Properties predicted by machine learning for materials that may not exist (not calculations).

ML-DFT (r2SCAN) run on rhombohedral Ac2CuSiO6 (10-11) (R-3) finished: ionisation energy = 4.56 eV
ML-DFT (r2SCAN) run on monoclinic RbBSe3 (010) (P21/c) finished: ionisation energy = 4.45 eV